Output of a DFT surrogate for known or invented materials

According to ML-DFT-r2SCAN, V2W2O11 in Pnma has a formation energy of -2.34 eV/atom. At the ML-r²SCAN+rVV10 level, InNaOx glass (In:Na = 86:14) (remark: a learned potential made the glass) shows a Young's modulus of 98 GPa. At the ML-DFT-r2SCAN level, LaY7Ni7Sn12Bi in P2/m shows a plasma frequency of 3.02 eV. According to ML-DFT-r2SCAN, Ti2CrAg2S6 in P-31m has a plasma frequency of 1.30 eV.